## monoclinic scandium platinum oxide (Sc₃PtO) [C2]
ML-r2SCAN meta-GGA results
resistivity at 300 K: 149 μΩ cm

## trigonal radium mercury arsenide (Ra₅Hg₄As₂) [P-3m1]
ML-r²SCAN, quasi-harmonic to first order results
mean linear thermal expansion at 300 K by r2SCAN: 21.3 10⁻⁶/K

## MAX-phase Ti₂AlN (0001)/hexagonal cadmium selenide (10-10) interface
ML-r²SCAN+rVV10 with HSE06 band edges results
remark: this method failed a lab check
electron barrier: -0.12 eV

## CrRu3Ga2 [P-3m1]
ML-r2SCAN meta-GGA results
bulk modulus: 232 GPa

## GaTc9Ge14Sb13 [C2/m]
ML-r2SCAN meta-GGA results
estimated band gap: 0.00 eV

## tetragonal lithium aluminum selenide (LiAl₅Se₈) [P-42m], Li-on-Al antisite
ML-DD-RSH-CAM results
remark: further charges may be stable
transition level above valence band (0/-1): 0.83 eV

## aluminum phosphide/germanium heterojunction (substrate: AlAs₀.₈₇₅Sb₀.₁₂₅(001))
ML-HSE06+SOC results
remark: this method failed a lab check
electron barrier from the first layer into the second: 0.31 eV

## monoclinic MgN₂I₂ [C2/m]
ML-r2SCAN meta-GGA results
electronic permittivity: 3.15

## trigonal magnesium beryllium telluride (Mg₂BeTe₃) [P321], (10-10)-oriented surface, from the bulk band edges
ML-r²SCAN+rVV10 results
ionization potential: 5.75 eV

## Ga₁₂Sb₅Se₇₄Te₉ glass
an ML model of a learned potential results
density: 4.60 g/cm³

## orthorhombic Bi₂Sb₄Se₃S₆ [Pnma]
ML-HSE06+D3 results
estimated band gap: 1.50 eV

## tetragonal hafnium mercury nitride (HfHgN₂) [I4₁/amd]
ML-r2SCAN meta-GGA results
estimated band gap: 0.27 eV

## cubic TaCoSn intermetallic [F-43m], temperature: 300
ML-r2SCAN meta-GGA results
mean lattice thermal conductivity with one isotope of each element at 300 K by the Boltzmann equation in r2SCAN: 24.1 W/(m K)

## orthorhombic phosphorus pentoxide (100)/hexagonal tungsten diselenide (0001) interface
ML-r²SCAN+rVV10 with HSE06 band edges results
valence offset (film less substrate): -6.03 eV

## monoclinic ScPd₈Au₂ intermetallic [C2/m], (51-1)-oriented surface
ML-r2SCAN meta-GGA results
work function: 4.93 eV

## S₃₅Te₄₈In₁₇ glass
ML-r²SCAN+rVV10 results
remark: a learned potential made the glass
formation energy: -0.17 eV/atom